tetragonal Ba2Cl2MgTe2 in I4/mmm, tetragonal by ML-r2SCAN+rVV10 => cohesive energy 4.16 eV/atom
rhombohedral AsF7OS in R3, rhombohedral by ML-r2SCAN+rVV10 => cohesive energy 3.48 eV/atom
tetragonal FeIr3Al4 intermetallic in I4/mmm, tetragonal by ML-DFT (r2SCAN) => cohesive energy 5.95 eV/atom
rhombohedral Mg3In2Te6 (magnesium indium telluride) in R3, rhombohedral by ML-r2SCAN+rVV10 => cohesive energy 3.07 eV/atom